LaPtGaTi2 (space group I4mm, #107) was studied in ML-DFT-r2SCAN, where its density of states at the Fermi level equals 0.72 per eV per atom.